Machine-learning estimates, not calculations

ML-predicted HSE06 gives a phosphorus–zirconium defect pair (P_O–Zr_Hf) in monoclinic HfO2 a pair binding energy for Fermi level in the middle of the gap (isolated defects minus complex) of 0.07 eV.